Calculated results with some random noise added

compound; space group; system; theory; remark; result
ordered Hf0.5Zr0.5O2; Pc; Ti-for-Hf substitution neighboring a Sr-for-Hf substitution (Ti(Hf)–Sr(Hf)), ordered alloy; approximate HSE06; -; pair binding energy (Sr(Hf)^{-2} + Ti(Hf)^{-1} → (Sr(Hf)-Ti(Hf))^{-3}, positive if bound) -0.36 eV
β-gallium oxide; C2/m; Ga monovacancy neighboring a Si-for-Ga substitution (V(Ga)–Si(Ga)); approximate HSE06; "Si_Ga–v_Ga can rearrange into a lower defect; v_Ga can rearrange into a lower defect"; pair binding energy (Si(Ga)^{+1} + V(Ga)^{-3} → (Si(Ga)-V(Ga))^{-2}, positive if bound) 1.31 eV
gallium nitride (GaN); -; Be at an interstitial site neighboring a Mg-for-Ga substitution (Be(i)–Mg(Ga)); approximate HSE06; -; pair binding energy (neutral pair from neutral constituents, positive if bound) 3.91 eV
4H-SiC; P63mc; As on Si's site next to N on C's site; approximate HSE06; -; pair binding energy (As(Si)^{+1} + N(C)^{+1} → (As(Si)-N(C))^{+2}, positive if bound) -1.32 eV